These calculated values have been blurred a little, so none is exact

{"formula": "silicon", "case": "complex of boron at a silicon site and a S_Si substitution", "xc": "approximate HSE06", "fixed-charge binding energy (q = 0) [eV]": 0.27}